Estimated by a model fitted to DFT

| formula | functional | remark | work of interfacial separation [J/m2] |
|---|---|---|---|
| HfB2(11-20) (P6/mmm)/PtF4(110) (Fdd2) stack | ML-r²SCAN+rVV10 | this method failed a lab check: work of separation | 3.87 |
| Mg(10-10) (P63/mmc)/ZnS(10-10) (P63mc) stack | ML-r²SCAN+rVV10 | this method failed a lab check: work of separation | 0.87 |
| LaPd3(111) (Pm-3m)/TaN(11-20) (P-6m2) stack | ML-r²SCAN+rVV10 | - | 3.49 |
| SrNbO3(010) (Pnma)/SrZnF4(001) (I41/a) stack | ML-r²SCAN+rVV10 | this method failed a lab check: work of separation | 1.53 |